Estimated by a model fitted to DFT

Q: What does ML-HSE06 give for Nb on W's site next to Sc on W's site in bulk 2H-WSe2?
A: The stabilization energy of the pair in Nb_W(-1) + Sc_W(-1) → Nb_W–Sc_W(-2) is -0.52 eV.

Q: What does ML-predicted HSE06 give for niobium at a gallium site next to a scandium atom occupying a gallium site in zinc-blende GaAs?
A: The binding energy evaluated at the valence band's top is 0.04 eV.

Q: What does estimated HSE06 give for Fe at a Ti site next to interstitial K in anatase TiO2?
A: The pair binding energy for a Fermi level at mid-gap is 0.27 eV.

Task: estimate the ML-estimated hybrid DFT (HSE06) result for a vanadium interstitial defect next to a fluorine interstitial defect in diamond-cubic germanium.
Answer: complex binding energy ((F(i)–vanadium(i))[+1] from F(i)[−1] + vanadium(i)[+2], positive means attraction) 0.95 eV

Q: What does ML-HSE06 give for the nearest-neighbour configuration of substitutional B on the C site and a single C vacancy in diamond?
A: The binding energy of the -1 complex is 2.33 eV.

Task: estimate the ML-HSE06 result for a Fe_Hf substitution next to a W_Hf substitution in ferroelectric orthorhombic HfO2.
Answer: neutral binding energy 2.61 eV

Q: What does ML-HSE06 hybrid DFT give for a vanadium interstitial next to a sodium interstitial in rutile tin dioxide (P4_2/mnm, no. 136)?
A: The complex binding energy (> 0 is attractive) for Fermi level at the valence band maximum is -0.84 eV.

Task: estimate the surrogate HSE06 result for the N-on-Si substitution immediately neighbouring Co at an interstitial site in diamond cubic Si (Fd-3m).
Answer: binding energy evaluated at mid-gap 1.22 eV

Q: What does estimated HSE06 give for substitutional F on the C site as a nearest neighbour of B at a site normally held by C in 4H-SiC (P63mc)?
A: The energy lowering upon pairing, B_C(-1) + F_C(+3) → B_C–F_C(+2) is 1.59 eV.

Task: estimate the surrogate HSE06 result for an Al vacancy beside Mn replacing an Al atom in wurtzite AlN (P63mc).
Answer: binding energy (positive if they attract) (Fermi level at mid-gap) 0.23 eV

Q: What does ML-estimated HSE06 give for a Ca atom occupying an Al site paired with Zn substituting for Al in α-Al2O3?
A: The pair binding energy for a Fermi level at mid-gap is -0.44 eV.

Q: What does ML-predicted HSE06 give for a vacancy left by a missing Ge atom immediately neighbouring one Na atom in an interstitial position in zinc-blende SiGe (an ordered alloy)?
A: The association energy for v_Ge(-1) + Na_i(+1) → v_Ge–Na_i(0) is 1.03 eV.

Task: estimate the ML-HSE06 result for the Cu_Zr-P_Zr pair in monoclinic ZrO2.
Answer: binding energy (positive if they attract) (between neutral defects) 4.43 eV

Q: What does ML-estimated HSE06 give for F on O's site next to Y on Zr's site in ZrSiO4 (I41/amd)?
A: The binding energy associated with F_O(-1) + Y_Zr(-1) → F_O–Y_Zr(-2) is -0.16 eV.

Task: estimate the ML-predicted HSE06 result for C on the B sublattice in the first coordination shell of a single K interstitial in hexagonal BN.
Answer: stabilization energy of the pair in C_B(0) + K_i(+1) → C_B–K_i(+1) 0.3 eV

Task: estimate the surrogate HSE06 result for the Al_Sn-Lu_Sn pair in romarchite (SnO).
Answer: Fermi-level-dependent binding energy at the valence band's top 0.37 eV

Task: estimate the ML-HSE06 result for Na on Zn's site next to Si on Zn's site in zinc-blende ZnSe.
Answer: binding energy (positive if they attract) (Fermi level at the valence band's top) 0.88 eV

Q: What does ML-estimated HSE06 give for Cd on Ga's site next to Mo on Ga's site in β-Ga2O3?
A: The binding energy for all-neutral constituents is 2.73 eV.

Task: estimate the surrogate HSE06 result for the Ag_Ge-Sc_Ge complex in tetragonal GeO2.
Answer: pair binding energy at total charge -4 -1.06 eV

Q: What does ML-estimated HSE06 give for the N_S-Ti_W complex in 2H-WS2 (P63/mmc)?
A: The binding energy of the -1 complex is 0.36 eV.

Q: What does surrogate HSE06 give for interstitial K beside Sc in place of one Si atom in alpha-quartz SiO2 (P3221)?
A: The binding energy, neutral complex from neutral partners is 7.42 eV.

Task: estimate the ML-HSE06 result for Na substituting for Sr paired with an extra, interstitial N atom in tetragonal SrTiO3.
Answer: binding energy (positive if they attract) (Na_Sr(-1) + N_i(+1) → Na_Sr–N_i(0)) 0.25 eV

Task: estimate the ML-HSE06 result for the F-on-N substitution in the first coordination shell of Ta substituting for Ga in wurtzite GaN (P63mc).
Answer: neutral-state association energy 0.97 eV

Q: What does estimated HSE06 give for the La_Zn-Cl_i pair in wurtzite ZnO?
A: The binding energy (positive if they attract) (Fermi level at the conduction band's bottom) is -0.37 eV.

Task: estimate the ML-predicted HSE06 result for a vacancy on the Hf sublattice adjacent to the Y_Si substitutional defect in hafnon (HfSiO4).
Answer: binding energy evaluated at mid-gap -0.63 eV

Q: What does ML-predicted HSE06 give for the Zr-on-Ga substitution and an interstitial O atom on neighbouring sites in zinc-blende GaSb (F-43m)?
A: The fixed-charge binding energy for Zr_Ga(+1) + O_i(0) → Zr_Ga–O_i(+1) is 0.33 eV.

Task: estimate the surrogate HSE06 result for the first-neighbour pair formed by Mg at a site normally held by Zr and the Cu-on-Hf substitution in HfZrO4 (Pc) (an ordered alloy).
Answer: binding energy for all-neutral constituents 1.38 eV

Q: What does estimated HSE06 give for the F_S-Zn_Mo pair in bulk 2H-MoS2?
A: The binding energy in the neutral charge state is 1.76 eV.

Q: What does ML-estimated HSE06 give for a single Cr interstitial with Sn at a site normally held by Si as its nearest neighbour in orthorhombic Si2N2O?
A: The reaction energy gain for Sn_Si(0) + Cr_i(+2) → Sn_Si–Cr_i(+2) is 0.29 eV.

Q: What does ML-predicted HSE06 give for substitutional Ba on the Si site in the first coordination shell of S substituting for N in beta-Si3N4 (P63/m)?
A: The binding energy of the -3 complex is 0.1 eV.